Properties predicted by machine learning for materials that may not exist (not first-principles results).

crystal	space group	theory	result
hexagonal BeO (10$\bar{1}$0)/cubic Ge (110), fit 2	-	ML-r²SCAN+rVV10 with HSE06 band edges	valence band lineup (BeO measured from Ge) -4.4 eV
C$_{22}$H$_{24}$O$_{2}$	P$\bar{1}$	ML-hybrid DFT (HSE06)	ΔH$_{f}$ -0.1 eV atom⁻¹